Predictions of a model fitted to DFT for known or invented materials (not simulated directly):

Task: estimate the ML-r2SCAN+rVV10 with HSE06 band edges result for a Pt vacancy (VPt) in SrPt4P6 (space group C2/c, no. 15) (remark: further charges may be stable).
Answer: (+/0) defect level above the top of the valence band 0.2 eV

Q: What does ML-r2SCAN+rVV10 give for Au5S4 (space group Ia-3, no. 206)?
A: The modulus of rigidity is 13 GPa.

Q: What does ML-hybrid DFT (HSE06) give for Na3Sr6Re2IO18 (space group Pmm2, no. 25)?
A: The predicted energy gap is 2.8 eV.

Task: estimate the ML-DFT (r2SCAN) result for Sr3Y2TaBiO10 (space group C2/c, no. 15).
Answer: hole effective mass 1.4 m_e

Task: estimate the ML-r2SCAN+rVV10 with HSE06 band edges result for R-3m KSmS2(10-14)/P63/mmc WSe2(0001) (remark: 4f levels left out).
Answer: valence band offset (KSmS2 relative to WSe2) -0.4 eV

Task: estimate the ML-r2SCAN+rVV10 result for amorphous Zn49Ge37Si14 oxide (remark: a learned potential made the glass).
Answer: Young modulus 76 GPa

Q: What does ML-r2SCAN+rVV10 give for glassy Ta0.48Ti0.3Bi0.22O2.13 (remark: a learned potential made the glass)?
A: The Young modulus is 87 GPa.

Q: What does ML-r2SCAN+rVV10 give for MgGa3Ge4Te8 (0001) (space group P3m1, no. 156)?
A: The WF is 4.7 eV.

Q: What does ML-DFT (r2SCAN) give for Mn2GeSiTe2 (space group P-4m2)?
A: The electron-phonon resistivity at 300 K is 55 uOhm cm.

Q: What does ML-r2SCAN+U give for BaCrHf(PO4)3 (space group R-3, no. 148)?
A: The ΔH_f is -3.0 eV/atom.

Task: estimate the ML-DFT (r2SCAN) result for glassy Ta0.52La0.48OxNy (N/(N+O) = 0.25) (remark: a learned potential made the glass).
Answer: ΔE_form -2.7 eV/atom

Q: What does ML-DFT (r2SCAN) give for SrV2O4 (space group Pnma)?
A: The ΔH_f is -2.8 eV/atom.